Ba2CuMoO6 (C2/m), O vacancy (V_O), optimal growth conditions for forming the defect
functional: ML-r²SCAN with HSE06 band edges
remark: further charges may be stable
ΔE_f(q = +2) with the Fermi energy at the VBM: -3.48 eV

CaMgP2O7 (P-1), O self-interstitial (O_i), optimal growth conditions for forming the defect
functional: ML-r²SCAN with HSE06 band edges
remark: further charges may be stable
ΔE_f(q = +2) with the Fermi energy at the VBM: 2.08 eV

NASICON-type RbSn2(PO4)3, O vacancy (V_O), optimal growth conditions for forming the defect
functional: ML-r²SCAN with HSE06 band edges
remark: further charges may be stable
ΔE_f(q = +2) with the Fermi energy at the VBM: -4.04 eV

Ba2SrAs4 (Fdd2), Nb substitutional on As (Nb_As), optimal growth conditions for forming the defect
functional: ML-r²SCAN+rVV10 with HSE06 band edges
remark: further charges may be stable
ΔE_f(q = +2) with the Fermi energy at the VBM: 2.54 eV

RbCdCl3 (Pnma), Ni substitutional on Cd (Ni_Cd), optimal growth conditions for forming the defect
functional: ML-r²SCAN+rVV10 with HSE06 band edges
remark: further charges may be stable
ΔE_f(q = +2) with the Fermi energy at the VBM: -0.61 eV

K4Sr2MgCdSb4 (R-3m), Sb-on-K antisite defect (Sb_K), optimal growth conditions for forming the defect
functional: ML-r²SCAN+rVV10 with HSE06 band edges
remark: further charges may be stable
ΔE_f(q = +2) with the Fermi energy at the VBM: 0.67 eV

wurtz-stannite Ag2CdSnS4, Cr substitutional on Ag (Cr_Ag), optimal growth conditions for forming the defect
functional: ML-r²SCAN with HSE06 band edges
remark: further charges may be stable
ΔE_f(q = +2) with the Fermi energy at the VBM: 0.92 eV

Y2Al4O9 (Pbam), Y-on-Al antisite defect (Y_Al), optimal growth conditions for forming the defect
functional: ML-r²SCAN with HSE06 band edges
remark: further charges may be stable
ΔE_f(q = +2) with the Fermi energy at the VBM: 0.76 eV

ZrS2 (P-3m1), Cr substitutional on Zr (Cr_Zr), optimal growth conditions for forming the defect
functional: ML-r²SCAN+rVV10 with HSE06 band edges
remark: further charges may be stable
ΔE_f(q = +2) with the Fermi energy at the VBM: 0.83 eV

Ag7SbS6 (P2_13), S vacancy (V_S), optimal growth conditions for forming the defect
functional: ML-r²SCAN with HSE06 band edges
remark: further charges may be stable
ΔE_f(q = +2) with the Fermi energy at the VBM: -0.26 eV

MgCd4O5 (I-4), Cd self-interstitial (Cd_i), optimal growth conditions for forming the defect
functional: ML-r²SCAN+rVV10 with HSE06 band edges
remark: further charges may be stable
ΔE_f(q = +2) with the Fermi energy at the VBM: -1.65 eV

Li2MgCd3Po4S (P-43m), Po on Mg's site, in the growth that favours it most
functional: ML-r²SCAN with HSE06 band edges
remark: further charges may be stable
ΔE_f(q = +2) with the Fermi energy at the VBM: 0.81 eV